Values estimated by a neural network (not simulated directly):

ML-DFT-r2SCAN gives Na3Hf2VPb4O16 (#2) an energy separation between the two lowest conduction bands of 0.91 eV.
ML-DFT-r2SCAN gives Ra2LaSbO6 (#12) an energy separation between the two lowest conduction bands of 0.61 eV.
ML-r2SCAN+rVV10 gives C14H12O2Se (#15) an energy separation between the two lowest conduction bands of 0.01 eV.
ML-r2SCAN+rVV10 predicts that C9H9BrGeN5 (#2) has an energy separation between the two lowest conduction bands of 0.21 eV.
ML-DFT-r2SCAN predicts that Ag2CuReO4Te (#19) has an energy separation between the two lowest conduction bands of 0.03 eV.
ML-r2SCAN+rVV10 gives K4Y3BiSe8 (#166) an energy separation between the two lowest conduction bands of 0.17 eV.
ML-DFT-r2SCAN gives Na2SrTiO4 (#121) an energy separation between the two lowest conduction bands of 0.88 eV.
ML-DFT-r2SCAN predicts that SrAg2PdF6 (#12) has an energy separation between the two lowest conduction bands of 1.10 eV.
ML-DFT-r2SCAN gives KLi2Cr2(BO3)3 (#13) an energy separation between the two lowest conduction bands of 0.02 eV.
ML-DFT-r2SCAN predicts that WMoO6 (P21/c) has an energy separation between the two lowest conduction bands of 0.01 eV.
ML-r2SCAN+rVV10 gives C20H32Y2N6O6P2 (#2) an energy separation between the two lowest conduction bands of 0.15 eV.
ML-DFT-r2SCAN predicts that Bi3MgAlS7 (P63) has an energy separation between the two lowest conduction bands of 0.12 eV.
ML-r2SCAN+rVV10 predicts that Ge12BiAs7S21O3 (#12) has an energy separation between the two lowest conduction bands of 0.10 eV.
ML-DFT-r2SCAN gives RbMgAs (#216) an energy separation between the two lowest conduction bands of 1.57 eV.
ML-r2SCAN+rVV10 predicts that Se12H22Gd2O23 (P1) has an energy separation between the two lowest conduction bands of 0.12 eV.
ML-DFT-r2SCAN predicts that aluminum trichloride (#54) has an energy separation between the two lowest conduction bands of 0.12 eV.